compound, symmetry, functional, long-wavelength birefringence
Rb3RaGdP4O14, "P2_1, #4", ML-r2SCAN shifted to the HSE06 gap, 0.008